Machine-learning estimates, not calculations

* 4H-SiC (P63mc), Mg on C's site next to interstitial Si: ML-HSE06 hybrid DFT (remark: shallow levels aren't counted) charge-state transition level (+/0) referenced to the VBM 1.45 eV